Machine-learning estimates, not calculations

Q: What does ML-HSE06 give for Hf on Si's site next to In on Si's site in orthorhombic Si2N2O?
A: The binding energy (Fermi level at mid-gap) is -0.02 eV.

Q: What does ML-estimated HSE06 give for interstitial selenium diffusion in ZrO2 (P21/c) (monoclinic, charge +2)?
A: The long-range migration barrier is 2.63 eV.